# A fitted model's guesses for materials that may not exist (not first-principles results)

compound & symmetry & functional & remark & result \\
\hline
Pd2Ge/Si (100) Schottky junction & - & ML-r2SCAN with HSE06 band edges & this method failed a lab check & electron barrier 0.58 eV \\
ZrY2H6 & P-3m1 & ML-r2SCAN+D4 & - & shear modulus 56 GPa \\
Ag (111)/In2Si2O7 (010) & - & ML-r2SCAN+rVV10 & this method failed a lab check & work of separation 1.27 J/m² \\
Co2Al9Mg12Y6Sr15 & Cmm2 & ML-DFT (r2SCAN) & - & estimated band gap 0.00 eV \\
Cs2Ni3ZrF12 & R-3m & ML-DFT (r2SCAN) & without LO-TO splitting & highest zone-center phonon 584 cm⁻¹ \\
a-ZrO2 with a crystalline IrCu metal gate & - & ML-DFT (r2SCAN) & a learned potential made the glass; this method failed a lab check & effective work function 4.74 eV \\
NiNaSi(011) & Pnma & ML-DFT (r2SCAN) & - & work function 2.48 eV \\
NbIr3/CdS (0001) Schottky junction & - & ML-r2SCAN with HSE06 band edges & this method failed a lab check & electron barrier 0.00 eV \\